Surrogate-model predictions

When BaNbO3(100) (Pm-3m) deposited on NbIr3(100) (Pm-3m) is calculated with estimated r2SCAN+rVV10, the work of separation is 4.21 J/m^2.

We ran estimated r2SCAN+rVV10 on Nb5Te4(100) (I4/m) deposited on Pb2O3(10-2) (P21/c) (remark: this method failed a lab check: work of separation) and found that its work of separation is 0.7 J/m^2.

We ran estimated r2SCAN+rVV10 on P6/mmm ThNi2(10-10) on I41/amd YSi2(103) and found that its work of separation is 3.48 J/m^2.

When CuPd(110) on a CrB-type YSi(010) substrate is calculated with estimated r2SCAN+rVV10 (remark: this method has passed no lab check, and failed one on pairs that react), the work of separation is 3.16 J/m^2.

When BaMgF4(010) (Cmc21) deposited on CuAlS2(101) (I-42d) is calculated with estimated r2SCAN+rVV10, the work of separation is 0.56 J/m^2.

We ran estimated r2SCAN+rVV10 on As(0001) (R-3m) deposited on NbRu(111) (P4/mmm) and found that its work of separation is 2.52 J/m^2.

When MgAu(110) (Pm-3m) deposited on SrZn2P2(0001) (P-3m1) is calculated with estimated r2SCAN+rVV10 (remark: this method failed a lab check: work of separation), the work of separation is 1.11 J/m^2.

We ran estimated r2SCAN+rVV10 on P63/mmc Zr2InN(0001) on Pm-3m KZnF3(100) (remark: this method failed a lab check: work of separation) and found that its work of separation is 2.9 J/m^2.